Estimated by a model fitted to DFT

{"formula": "o-hafnium(IV) oxide", "sg": "Pca2_1", "case": "V_Hf-P_O complex", "xc": "ML-estimated HSE", "binding energy (energy cost of separating the pair) for P_O′ + V_Hf′′′′ ⇌ (P_O–V_Hf)′′′′′ [eV]": 0.12}
{"formula": "cubic Y2O3", "sg": "Ia-3", "case": "Sn on Y's site next to Ti on Y's site", "xc": "estimated HSE", "remark": "shallow levels aren't counted", "(0/−) acceptor level above the valence band [eV]": 4.05}
{"formula": "indium gallium zinc oxide", "sg": "P2/m", "case": "V_In-Te_O complex, an ordered alloy", "xc": "ML-HSE", "remark": "shallow levels aren't counted", "(0/−) acceptor level above the valence band [eV]": 1.94}
{"formula": "2H-tungsten(IV) selenide", "case": "Sn_W-O_Se complex", "xc": "ML-HSE", "binding energy (energy cost of separating the pair) for O_Se× + Sn_W′ ⇌ (O_Se–Sn_W)′ [eV]": 0.29}
{"formula": "germanium", "case": "O_i-Bi_Ge complex", "xc": "estimated HSE", "binding energy (energy cost of separating the pair) for Bi_Ge• + O_i× ⇌ (Bi_Ge–O_i)• [eV]": 0.01}
{"formula": "rutile tin(IV) oxide", "sg": "P4_2/mnm", "case": "Te_O-Sb_Sn complex", "xc": "estimated HSE", "binding energy (energy cost of separating the pair) for p-type limit, E_F = E_v [eV]": -1.56}
{"formula": "4H-carborundum", "sg": "P6_3mc", "case": "Mn–vacancy pair moving on the Si sublattice, charge state -1", "xc": "ML-r²SCAN", "migration barrier [eV]": 4.18}
{"formula": "ordered Hf0.5Zr0.5O2", "sg": "Pc", "case": "Re_Hf-La_Zr complex, an ordered alloy", "xc": "ML-predicted HSE", "remark": "shallow levels aren't counted", "(+/0) donor level below the conduction band [eV]": 2.73}
{"formula": "β-gallium sesquioxide", "sg": "C2/m", "case": "Co_i-Te_O complex", "xc": "ML-estimated HSE", "binding energy (energy cost of separating the pair) for Te_O× + Co_i• ⇌ (Te_O–Co_i)• [eV]": 0.09}
{"formula": "zinc-blende GaAs", "sg": "F-43m", "case": "Cu on Ga's site next to P on Ga's site", "xc": "surrogate HSE", "binding energy (energy cost of separating the pair) for n-type limit, E_F = E_c [eV]": 0.27}
{"formula": "cadmium(II) telluride", "case": "In_Cd-I_Te complex", "xc": "ML-HSE", "binding energy (energy cost of separating the pair) for I_Te• + In_Cd• ⇌ (I_Te–In_Cd)•• [eV]": -0.32}
{"formula": "hexagonal La2O3", "sg": "P-3m1", "case": "B on La's site next to Ge on La's site", "xc": "surrogate HSE", "binding energy (energy cost of separating the pair) for B_La× + Ge_La′′′ ⇌ (B_La–Ge_La)′′′ [eV]": 0.72}
{"formula": "CuAu-type In0.5Ga0.5As", "case": "Na_i-Mg_Ga complex, an ordered alloy", "xc": "ML-estimated HSE", "binding energy (energy cost of separating the pair) for neutral defects [eV]": 1}
{"formula": "zinc-blende ZnS", "sg": "F-43m", "case": "Mo interstitial migration, charge state +1", "xc": "estimated r²SCAN", "migration barrier [eV]": 1.01}
{"formula": "bixbyite In2O3", "sg": "Ia-3", "case": "Br on O's site next to F on O's site", "xc": "estimated HSE", "remark": "shallow levels aren't counted", "(4+/2+) transition level above the valence band [eV]": 0.08}
{"formula": "InP", "sg": "F-43m", "case": "Ti migration by the interstitial mechanism, zinc-blende, charge 0", "xc": "estimated r²SCAN", "migration barrier [eV]": 1.2}